| Compound | Space group | Theory | Remark | Result |
|---|---|---|---|---|
| Ba₂SmInSe₅ | Cmc2₁, orthorhombic | ML-r2SCAN+rVV10 | - | bulk modulus B_0 41 GPa |
| Zr₃Au on top of In₂AsP(001) | - | ML-r2SCAN | - | specific interfacial energy -0.9 J m⁻² |
| amorphous Ge21In9Se70 | - | ML-r2SCAN | a learned potential made the glass | low-frequency dielectric constant 10 |
| amorphous (HfO₂)₀.₉₈(SrO)₀.₀₂ | - | ML-r2SCAN+rVV10 | a learned potential made the glass | formation energy E_f -3.7 eV per atom |